At the ML-DFT-r2SCAN level, the Y8Sc7AlO24(201) surface [P-1] shows a VBM depth below vacuum of 6.32 eV.